Estimated by a model fitted to DFT

## wurtzite GaN in P63mc, Al on Ga's site next to Cu on Ga's site
ML-predicted HSE06 results
pair binding energy at total charge 0: 0.04 eV